Approximate values: calculated results with some random noise added.

For Cd in W at 550 K, the segregation energy at the most favourable site expected from approximate r²SCAN is -1.45 eV.
The entry for platinum containing dissolved carbon at 700 kelvin records the approximate r²SCAN segregation energy at the most favourable site as about -0.7 eV.
Using approximate r²SCAN, we find that the segregation energy at the most favourable site for titanium containing dissolved hydrogen at 750 kelvin is -0.36 eV.
In approximate r²SCAN, the segregation energy at the most favourable site associated with aluminum containing dissolved hydrogen at 800 kelvin is -0.33 eV.
